MgSi<sub>2</sub>O<sub>12</sub> [Pnma] | ML-r2SCAN shifted to the HSE06 gap | theoretical maximum power conversion efficiency of a 0.5 μm thick solar cell from direct absorption 0 %